Surrogate-model predictions

compound, space group, case, theory, migration barrier [eV]
silicon carbide, P6₃mc, "carbon-vacancy-assisted migration of carbon-site zinc, 4H, neutral", surrogate r2SCAN meta-GGA, 4.65
iridium, -, iridium-vacancy-assisted migration of iridium-site fluorine, ML-predicted r2SCAN meta-GGA, 1.6